Output of a DFT surrogate for known or invented materials (not simulated directly):

crystal  space group  functional  band gap Eg including spin-orbit coupling (r2SCAN) [eV]
RbReThO6  Imma  ML-r2SCAN + SOC  1.75
Rb5CaTaSi3P8  R3  ML-r2SCAN + SOC  1.54